Estimates, from a fitted model

# ML-estimated Young's modulus [GPa]; ML-estimated thermal conductivity k [W/m·K]; ML-estimated polycrystalline bulk modulus [GPa]; ML-estimated Debye temperature [K]
Mn2Tl3N5O10 = 34.1 1.21 33.4 201
SiAu₅ = 66 36.9 141 149
HfZr4C5 = 405 30.2 223 662
TiMnClN = 118 6.3 80 381
BiCoOSe = 84 3.29 73 207
TbRh₂B₂C = 171 21.3 200 371
Li₃FeF₆ (space group P2₁/c, No. 14) = 82 3.29 56 499
Ta0.55Pd0.45 = 215 21.9 213 281
Sn₀.₉₈Pb₀.₀₂ (space group I4₁/amd, No. 141) = 51 49.0 52 196
Tb₃NbO₇ = 195 0.98 137 437
Ta₀.₀₉Ti₀.₉₁ = 101 12.1 107 306
CaBa₃Ti₄O₁₂ (space group Im-3, No. 204) = 208 2.73 138 463
LaC₁₀ = 287 46.2 155 676
GaMn₃O = 154 6.4 101 381
BaCa2Bi2 = 44.0 2.23 28.7 180
Na3Ta11 = 133 19.5 121 222
Br₂C = 12.7 2.75 9.1 125
Ce₃Bi₄Co₃ = 98 1.73 73 212
Ta₀.₉₅Re₀.₀₅ = 206 34.2 210 268
Rh₂AlB₂ = 259 21.9 222 491
NbCu₂ = 202 56 170 381
Si₃InCN = 209 12.6 137 554
Eu2Ga4O9 = 191 5.4 160 471
TaZn12 = 134 33.0 94 315
Nd₂Pd₂O₇ = 203 4.69 179 445
Mn₆Ni₁₆Si₂.₁Ge₄.₉ = 176 9.3 156 355
V₂SnO₇ = 78 5.4 49.7 379
OP = 27.3 7.7 12.5 298
SiC₁.₀₁₇B₀.₀₁₆₂Ni₀.₀₀₂₈ = 415 157 209 1074
Gd4Hg3 = 59 8.5 55 156
Li₄WS₃O₁₄ (space group P2₁2₁2₁, No. 19) = 48.6 2.03 29.7 353
LaNbAsO = 127 3.84 108 296